Properties predicted by machine learning for known or invented materials (not first-principles results).

## Er6Cu2Al in Immm, (110) surface
ML-r2SCAN results
WF: 3.5 eV